Machine-learning estimates, not calculations

surrogate r2SCAN+rVV10 run on orthorhombic FeAl3Si2 (100)/cubic MgPd (100) interface finished: separation work = 3.6 J/m²
surrogate r2SCAN+rVV10 run on rhombohedral NaHF2 (01-12)/cubic SrSe (100) interface finished: separation work = 0.4 J/m²
surrogate r2SCAN+rVV10 run on hexagonal Zr3Al3C5 (0001)/β-Mo2N (001) interface finished: separation work = 3 J/m²
surrogate r2SCAN+rVV10 run on orthorhombic La2TiO5 (001)/antifluorite Mg2Si (111) interface finished: separation work = 1.4 J/m²
surrogate r2SCAN+rVV10 run on β-ZrMo2O8 (20-1)/trigonal SrMg2As2 (0001) interface finished: separation work = 1 J/m²
surrogate r2SCAN+rVV10 run on cubic NiAl (110)/orthorhombic Ag2SO4 (111) interface (remark: this method failed a lab check: work of separation) finished: separation work = 1.7 J/m²
surrogate r2SCAN+rVV10 run on rhombohedral Ti2O3 (01-12)/monoclinic MoO2 (100) interface finished: separation work = 3.5 J/m²
surrogate r2SCAN+rVV10 run on B2 HoRh (111)/body-centered tetragonal In (001) interface finished: separation work = 2.7 J/m²
surrogate r2SCAN+rVV10 run on rutile RuO2 (110)/hexagonal Zr (10-11) interface finished: separation work = 6.6 J/m²
surrogate r2SCAN+rVV10 run on trigonal Sb2Te (0001)/cubic VH2 (110) interface finished: separation work = 0.9 J/m²
surrogate r2SCAN+rVV10 run on Pm-3m Ca3SnO(100) on Pm-3m CsCl(110) finished: separation work = 0.4 J/m²
surrogate r2SCAN+rVV10 run on rhombohedral Ga2O3 (0001)/orthorhombic Si2N2O (010) interface finished: separation work = 2.6 J/m²
surrogate r2SCAN+rVV10 run on hexagonal FeSn (10-10)/tetragonal TaO2 (110) interface finished: separation work = 1.2 J/m²
surrogate r2SCAN+rVV10 run on orthorhombic MoO3 (100)/kesterite Cu2ZnSnS4 (001) interface finished: separation work = 0.7 J/m²
surrogate r2SCAN+rVV10 run on I4/mmm Pt2Si(100) on P63/mmc InGaO3(11-20) (remark: this method failed a lab check: work of separation) finished: separation work = 1.8 J/m²
surrogate r2SCAN+rVV10 run on Pt (001) deposited on Ti-terminated TiB2 (0001) (remark: this method has passed no lab check, and failed one on pairs that react) finished: ideal work of separation (W_sep) = 7.2 J/m²
surrogate r2SCAN+rVV10 run on fcc Al (111)/CsCl-type HoHg (111) interface finished: separation work = 2.1 J/m²
surrogate r2SCAN+rVV10 run on F-43m NiMnSb(100) on I41md NbP(001) finished: separation work = 3.7 J/m²
surrogate r2SCAN+rVV10 run on Pnma PdSi(101) on Fm-3m TaN(100) finished: separation work = 2.1 J/m²
surrogate r2SCAN+rVV10 run on tetragonal Ba2ZrO4 (001)/orthorhombic InVO4 (001) interface finished: separation work = 1.7 J/m²
surrogate r2SCAN+rVV10 run on cubic ScPd3 (100)/CrB-type NiB (111) interface finished: separation work = 3.6 J/m²
surrogate r2SCAN+rVV10 run on Mo (110) deposited on VB (111) (remark: this method has passed no lab check, and failed one on pairs that react) finished: ideal work of separation (W_sep) = 5.2 J/m²
surrogate r2SCAN+rVV10 run on hexagonal Ru7B3 (0001)/cubic Fe (110) interface finished: separation work = 5 J/m²
surrogate r2SCAN+rVV10 run on cubic LaP (100)/tetragonal RbN3 (001) interface finished: separation work = 0.6 J/m²
surrogate r2SCAN+rVV10 run on tetragonal La2Pd2O5 (100)/cubic CeO2 (111) interface finished: separation work = 1.1 J/m²
surrogate r2SCAN+rVV10 run on Pm-3m TmAu(111) on P63/mmc V2AlC(0001) finished: separation work = 3.2 J/m²
surrogate r2SCAN+rVV10 run on MoSi2-type TaNi2 (110)/orthorhombic Sn2S3 (001) interface (remark: this method failed a lab check: work of separation) finished: separation work = 2.5 J/m²
surrogate r2SCAN+rVV10 run on Cmcm SrSn(111) on Pm-3m SrTiO3(110) (remark: this method failed a lab check: work of separation) finished: separation work = 1.3 J/m²
surrogate r2SCAN+rVV10 run on rutile RuO2 (100)/ZrSi2-type HfGe2 (021) interface finished: separation work = 2.5 J/m²
surrogate r2SCAN+rVV10 run on P-6m2 WC(11-20) on C2/m Ni3Sn4(100) finished: separation work = 4.3 J/m²
surrogate r2SCAN+rVV10 run on hexagonal Be (0001)/cubic LaSb (100) interface finished: separation work = 1.4 J/m²
surrogate r2SCAN+rVV10 run on orthorhombic Pd3B (001)/cubic Ba3SnO (100) interface finished: separation work = 2.1 J/m²